Approximate values from a learned model for materials that may not exist (not simulated directly).

With ML-r2SCAN+rVV10, we obtain for Ba2KS2 [P4/mbm] a resistivity times mean free path along worst axis of 280 ×10⁻¹⁶ Ω m².

Calculations on Ti₈Te₂₄PtRh₃ [P-31m, #162] with ML-r2SCAN+rVV10 yield a resistivity times mean free path along worst axis of 165 ×10⁻¹⁶ Ω m².

Calculations on Sc₆Pd₂Si [P-62m, #189] with ML-r2SCAN yield a resistivity times mean free path along worst axis of 52 ×10⁻¹⁶ Ω m².

With ML-r2SCAN, we obtain for Y₂MgGa₂ [Cmmm, #65] a resistivity times mean free path along worst axis of 21.5 ×10⁻¹⁶ Ω m².

Calculations on Al₁₈InGa₂Pd₆Pt₁₁ [P1, #1] with ML-r2SCAN yield a resistivity times mean free path along worst axis of 26.9 ×10⁻¹⁶ Ω m².

With ML-r2SCAN, we obtain for Zr3W3Si4 [Amm2] a resistivity times mean free path along worst axis of 36.8 ×10⁻¹⁶ Ω m².

Calculations on Zr₄AuGeN₂ [R-3, #148] with ML-r2SCAN yield a resistivity times mean free path along worst axis of 32.9 ×10⁻¹⁶ Ω m².

With ML-r2SCAN, we obtain for Sc3NbNi4 [I4/mmm] a resistivity times mean free path along worst axis of 12.9 ×10⁻¹⁶ Ω m².

Calculations on SiGeMo₂Ir₂O₁₄ [P4/mmm, #123] with ML-r2SCAN yield a resistivity times mean free path along worst axis of 192 ×10⁻¹⁶ Ω m².

Calculations on Ca₂Pt₂Fe₃ [Cmc2₁, #36] with ML-r2SCAN yield a resistivity times mean free path along worst axis of 48.3 ×10⁻¹⁶ Ω m².

Calculations on Zn7Ga2NiGe [Pmmm] with ML-r2SCAN yield a resistivity times mean free path along worst axis of 19.5 ×10⁻¹⁶ Ω m².

With ML-r2SCAN, we obtain for Zn₂VAl [I4/mmm, #139] a resistivity times mean free path along worst axis of 33.9 ×10⁻¹⁶ Ω m².

With ML-r2SCAN, we obtain for CaYZn₂Al₂ [P-3m1, #164] a resistivity times mean free path along worst axis of 21.1 ×10⁻¹⁶ Ω m².

Calculations on LaRh3 [R-3m] with ML-r2SCAN yield a resistivity times mean free path along worst axis of 16.3 ×10⁻¹⁶ Ω m².

With ML-r2SCAN, we obtain for HfTe [P6₃/mmc, #194] a resistivity times mean free path along worst axis of 35.7 ×10⁻¹⁶ Ω m².

Calculations on La₂Hf₂Sn [Cmce, #64] with ML-r2SCAN yield a resistivity times mean free path along worst axis of 40.0 ×10⁻¹⁶ Ω m².

Calculations on HoV₆In₆ [P6/mmm, #191] with ML-r2SCAN yield a resistivity times mean free path along worst axis of 44.9 ×10⁻¹⁶ Ω m².

Calculations on La₂CoSi₁₀ [I4/mmm, #139] with ML-r2SCAN yield a resistivity times mean free path along worst axis of 46.4 ×10⁻¹⁶ Ω m².

With ML-r2SCAN, we obtain for TePt₃Zn₆ [P2₁/m, #11] a resistivity times mean free path along worst axis of 37.7 ×10⁻¹⁶ Ω m².

With ML-r2SCAN, we obtain for Ca2NiSc3Sb4 [P-4m2] a resistivity times mean free path along worst axis of 169 ×10⁻¹⁶ Ω m².

With ML-r2SCAN, we obtain for V6SnSe2 [I4mm] a resistivity times mean free path along worst axis of 91 ×10⁻¹⁶ Ω m².

With ML-r2SCAN, we obtain for Pd₅Cu₄ [I4/mmm, #139] a resistivity times mean free path along worst axis of 10.6 ×10⁻¹⁶ Ω m².

Calculations on Sr₉Ga₁₂AgPt₁₂ [P-42m, #111] with ML-r2SCAN yield a resistivity times mean free path along worst axis of 44.3 ×10⁻¹⁶ Ω m².

Calculations on Ba2In3Zn2 [C2/m] with ML-r2SCAN yield a resistivity times mean free path along worst axis of 37.9 ×10⁻¹⁶ Ω m².